Estimates for ideal, clean interfaces

We ran ML-r²SCAN+rVV10 on the Zr3Si(100)/Ca3Ti2O7(100) interface (remark: this method failed a lab check: work of separation) and found that its work of interfacial separation is 2.09 J/m2.